Values estimated by a neural network for possibly hypothetical materials.

ML-r²SCAN+rVV10 run on TlBr3 in R-3m, no. 166 finished: hole mass = 2.4 m_e
ML-DFT (r2SCAN) run on MgSiN2 in R-3m finished: hole mass = 1.0 m_e
ML-r²SCAN+U run on Ta2CrZn2O8 in C2/c, no. 15 finished: hole mass = 15 m_e
ML-r²SCAN+rVV10 run on HfMo2O8 in P-3m1 finished: hole mass = 4 m_e